According to ML-r²SCAN, Gd24LaAl7O48 [P-1] has a magnetic energy difference ΔE = E_other − E_FM (lowest-energy other order) of -2 meV per magnetic atom.
At the ML-r2SCAN+rVV10 level, vanadium(110) deposited on molybdenum dioxide (010) (remark: this method failed a lab check) shows a wetting angle of 58 degrees.